Surrogate-model predictions

{"formula": "ordered Hf0.5Zr0.5O2", "sg": "Pc, No. 7", "case": "pair made of an Al-on-Zr substitution and a vacant Hf site, an ordered alloy", "xc": "surrogate HSE", "binding energy of the complex (isolated defects minus complex) for Fermi energy at the conduction band edge [eV]": -0.07}
{"formula": "wurtzite AlN", "sg": "P63mc", "case": "Na on Al's site next to Zn on Al's site", "xc": "ML-predicted HSE", "binding energy of the complex (isolated defects minus complex) for (Na_Al-Zn_Al)^- formed from Na_Al^0 + Zn_Al^- [eV]": 0.4}
{"formula": "alpha-Al2O3", "sg": "R-3c", "case": "Fe on Al's site next to Zn on Al's site", "xc": "ML-estimated HSE", "binding energy of the complex (isolated defects minus complex) for (Fe_Al-Zn_Al)^2- formed from Fe_Al^- + Zn_Al^- [eV]": -0.4}
{"formula": "beta-Ga2O3", "case": "pair made of a K-on-Ga substitution and a Sn-on-Ga substitution", "xc": "estimated HSE", "binding energy of the complex (isolated defects minus complex) for (K_Ga-Sn_Ga)^0 formed from K_Ga^- + Sn_Ga^+ [eV]": 0.48}
{"formula": "GaN", "case": "pair made of an Al-on-Ga substitution and a Te-on-N substitution", "xc": "estimated HSE", "binding energy of the complex (isolated defects minus complex) for (Al_Ga-Te_N)^2+ formed from Al_Ga^0 + Te_N^2+ [eV]": 0.04}
{"formula": "monoclinic ZrO2", "case": "pair made of a Ga-on-Zr substitution and K at an interstitial site", "xc": "ML-HSE", "binding energy of the complex (isolated defects minus complex) for Fermi energy at mid-gap [eV]": 0.86}
{"formula": "zincblende SiC", "case": "pair made of a Sn-on-C substitution and H at an interstitial site", "xc": "ML-predicted HSE", "binding energy of the complex (isolated defects minus complex) for Fermi energy at the valence band edge [eV]": -0.13}
{"formula": "Ge", "case": "pair made of substitutional B and substitutional O", "xc": "ML-HSE", "binding energy of the complex (isolated defects minus complex) for (B_Ge-O_Ge)^0 formed from B_Ge^- + O_Ge^+ [eV]": 0.4}
{"formula": "GaAs", "case": "pair made of a Zn-on-Ga substitution and N at an interstitial site", "xc": "ML-predicted HSE", "binding energy of the complex (isolated defects minus complex) for (Zn_Ga-N_i)^0 formed from Zn_Ga^- + N_i^+ [eV]": 0.65}
{"formula": "beta-Si3N4", "case": "pair made of a Ca-on-Si substitution and a S-on-N substitution", "xc": "surrogate HSE", "binding energy of the complex (isolated defects minus complex) for (Ca_Si-S_N)^2+ formed from Ca_Si^+ + S_N^+ [eV]": 1.03}
{"formula": "2H-WSe2", "case": "pair made of an O-on-Se substitution and a Ti-on-W substitution", "xc": "surrogate HSE", "binding energy of the complex (isolated defects minus complex) for (O_Se-Ti_W)^2- formed from O_Se^0 + Ti_W^2- [eV]": 0.32}